Approximate values from a learned model for real and hypothetical materials:

Within ML-r2SCAN, Ti8Sn3Zn (space group P4/mmm) is found to have a permittivity at 633 nm (ε1) of 0.8.
tetragonal Al₄CuAu₃Y₂ (space group P4̄m2) was studied in ML-r2SCAN, where its permittivity at 633 nm (ε1) equals -6.5.
Y4AuSbN2 (space group P-6m2) was studied in ML-r2SCAN, where its permittivity at 633 nm (ε1) equals -0.3.
monoclinic Ti₄Zn₃LaO₁₂ (space group Cm) was studied in ML-r²SCAN+U, where its permittivity at 633 nm (ε1) equals 4.9.
triclinic AgSe₆Cl₂ (space group P1̄) was studied in ML-r²SCAN+rVV10, where its permittivity at 633 nm (ε1) equals 7.0.
Within ML-r2SCAN, orthorhombic Na₅GaY₆ (space group Cmmm) is found to have a permittivity at 633 nm (ε1) of -4.6.
Within ML-r2SCAN, orthorhombic YSb₂ (space group Imma) is found to have a permittivity at 633 nm (ε1) of 4.5.
tetragonal SnAg₃La₄ (space group I4/mmm) was studied in ML-r2SCAN, where its permittivity at 633 nm (ε1) equals -2.2.
hexagonal Al₃Zn₅ (space group P6mm) was studied in ML-r2SCAN, where its permittivity at 633 nm (ε1) equals -43.6.
Within ML-r2SCAN, orthorhombic Ga₄Au₄Hf₃ (space group Immm) is found to have a permittivity at 633 nm (ε1) of 4.8.
tetragonal AgPtBaSi₂ (space group I4̄m2) was studied in ML-r2SCAN, where its permittivity at 633 nm (ε1) equals -3.1.
cubic CrSrGe₃ (space group Pm3̄m) was studied in ML-r²SCAN+U, where its permittivity at 633 nm (ε1) equals 5.3.